Q: What does ML-r2SCAN+rVV10 give for Ba2SI2 [Ibam]?
A: The lattice vibrational free energy at 100 K is 6.2 meV/atom.

Q: What does ML-r²SCAN give for AuTa2Mg [P4mm]?
A: The Debye temperature is 257 K.

Q: What does ML-r²SCAN give for W4Mo5SnNb2Ta [P4/mmm]?
A: The L* is 80.5.

Q: What does ML-r2SCAN+rVV10 give for CoSr2N [P4/mmm]?
A: The DOS at E_F is 0.410 per eV per atom.

Task: estimate the ML-r2SCAN+rVV10 result for GaHfSe4 [P2/m].
Answer: reflectance at a wavelength of 450 nm 25.6 %

Q: What does ML-r2SCAN shifted to the HSE06 gap give for Ag2SiF6 [P63mc]?
A: The optical absorption edge at 10 μm⁻¹ (direct transitions only) is 7.47 eV.

Task: estimate the ML-r²SCAN result for Pd9Ni9FeGa11Tl12 [Im-3m].
Answer: magnetic energy difference ΔE = E_other − E_FM (lowest-energy other order) 0 meV per magnetic atom

Task: estimate the ML-r²SCAN result for NbMgLaPbO6 [Cm].
Answer: total infrared absorption intensity 12665 km/mol

Task: estimate the ML-r²SCAN result for Pt4LaB [P6/mmm].
Answer: localised surface plasmon Q factor (−ε_1/ε_2) for 633 nm light 0.09

Task: estimate the ML-r²SCAN result for Sc2YLaSr3O9 [Pnma] (at 300 K).
Answer: anharmonic linewidth/frequency (heat-capacity-weighted, %) 3.62

Q: What does ML-HSE give for CdLiKO2 [C2/m]?
A: The birefringence δ is 0.130.

Task: estimate the ML-r²SCAN result for SrMo2Si4 [I4/mmm].
Answer: density of states at the Fermi level 0.472 per eV per atom

Task: estimate the ML-r2SCAN+SOC result for ZnCs3Cl5 [I4/mcm].
Answer: hole-band spin splitting 0.00 meV

Task: estimate the ML-r2SCAN+rVV10 result for Ti2WS7 [P21/m].
Answer: net spin moment 0.000 μB/atom

Q: What does ML-r²SCAN give for Sn2ZnPdBa [P4/nmm]?
A: The Poisson's ratio is 0.318.

Q: What does ML-r²SCAN give for V6GeSb [Pm-3]?
A: The Debye temperature is 463 K.

Q: What does ML-r²SCAN give for Ni5RuSc6 [Immm]?
A: The percentage of solar radiation absorbed by an opaque slab is 41.4 %.

Task: estimate the ML-r2SCAN+SOC result for ScBi3Te6 [P21/m].
Answer: hole-band spin splitting 0.00 meV

Q: What does ML-r²SCAN give for Pt2NiCu9Mg12 [R-3]?
A: The wavelength at the reflectance minimum is 583 nm.

Q: What does ML-r2SCAN+rVV10 give for AlKSiS4 [I-4]?
A: The equivalent Debye temperature for the first phonon frequency moment is 500 K.

Q: What does ML-r2SCAN+U shifted to the HSE06 gap give for TbNiSO7H3 [Pnma]?
A: The Abbe number V_d is 69.

Task: estimate the ML-r2SCAN+rVV10 result for Ag2ZnSiS4(010) covered by Nd2O2S(0001).
Answer: interface dipole -1.24 eV

Task: estimate the ML-r2SCAN+rVV10 result for In4PbBi3 [P4mm].
Answer: crystallographic density D_x 9.08 g/cm3

Q: What does ML-HSE give for Rb8SrYb3Cl16 [I-4]?
A: The predicted smallest direct gap including spin–orbit coupling (SOC) is 1.95 eV.